| crystal | space group | functional | vibrational free energy at 1000 K [meV per atom] |
|---|---|---|---|
| Br$_{6}$GaIn$_{2}$La | R3, No. 146 | ML-r2SCAN+rVV10 | -616 |
| BaCoMnO$_{6}$ | P1, No. 1 | ML-r2SCAN+U | -207 |
| Au$_{6}$Gd$_{3}$O$_{24}$Ti$_{6}$Y | P2/m, No. 10 | ML-DFT-r2SCAN | -253 |
| CoMnO$_{6}$Tl$_{2}$ | R3, No. 146 | ML-r2SCAN+U | -240 |
| InO$_{6}$Sc$_{3}$ | R$\bar{3}$, No. 148 | ML-DFT-r2SCAN | -195 |
| FeHf$_{6}$Ru$_{5}$ | Immm, No. 71 | ML-DFT-r2SCAN | -394 |
| GaMnO$_{12}$P$_{3}$Ti | R3c, No. 161 | ML-r2SCAN+U | -152 |
| Li$_{2}$Np$_{4}$O$_{11}$ | P$\bar{1}$, No. 2 | ML-DFT-r2SCAN | -252 |
| Nb$_{3}$Pt | Pm$\bar{3}$m, No. 221 | ML-DFT-r2SCAN | -432 |
| AlSb$_{2}$V$_{5}$ | I4/mcm, No. 140 | ML-DFT-r2SCAN | -330 |
| Cs$_{2}$S$_{3}$Sn | C2/m, No. 12 | ML-r2SCAN+rVV10 | -497 |
| CaO$_{4}$Y$_{2}$ | P4$_{1}$22, No. 91 | ML-DFT-r2SCAN | -236 |
| Cu$_{2}$O$_{3}$Si | Imm2, No. 44 | ML-DFT-r2SCAN | -243 |
| SrMnIrO6 | Aem2 | ML-r2SCAN+U | -205 |
| CoO$_{4}$RhZn | Imma, No. 74 | ML-r2SCAN+U | -170 |
| AuCdF$_{6}$ | P2$_{1}$/c, No. 14 | ML-r2SCAN+rVV10 | -328 |
| MnCl$_{2}$ (manganese(II) chloride) | Pnnm, No. 58 | ML-r2SCAN+rVV10 | -401 |
| Ga$_{21}$IrNi$_{8}$Y$_{16}$ | Pmm2, No. 25 | ML-DFT-r2SCAN | -423 |
| AgNi$_{3}$Sb$_{8}$ | R$\bar{3}$, No. 148 | ML-DFT-r2SCAN | -448 |
| MgMnO$_{6}$Pd$_{2}$ | R3, No. 146 | ML-r2SCAN+U | -175 |
| Mg$_{3}$NdOs | I4mm, No. 107 | ML-DFT-r2SCAN | -407 |
| BaCdF$_{7}$Fe | P2/c, No. 13 | ML-r2SCAN+U | -325 |
| HoInO$_{6}$Sr | P312, No. 149 | ML-r2SCAN+U | -263 |
| AsBeInSe | R3m, No. 160 | ML-r2SCAN+rVV10 | -355 |
| Cl$_{12}$In$_{2}$Sm$_{6}$TiZr$_{3}$ | I$\bar{4}$3m, No. 217 | ML-DFT-r2SCAN | -435 |
| Gd$_{2}$O$_{7}$Os$_{2}$ | Fd$\bar{3}$m, No. 227 | ML-DFT-r2SCAN | -238 |
| ClORb$_{3}$ | Pnma, No. 62 | ML-r2SCAN+rVV10 | -525 |
| Cu$_{3}$Hf | Pm$\bar{3}$m, No. 221 | ML-DFT-r2SCAN | -424 |
| Ba$_{10}$IO$_{5}$S$_{8}$ | R3m, No. 160 | ML-r2SCAN+rVV10 | -421 |
| Sn$_{3}$N$_{4}$ (tin nitride) | R$\bar{3}$m, No. 166 | ML-DFT-r2SCAN | -201 |
| LiMgF3 | Pm-3m | ML-DFT-r2SCAN | -229 |
| Ca$_{2}$O$_{7}$PbZr$_{2}$ | Imm2, No. 44 | ML-DFT-r2SCAN | -269 |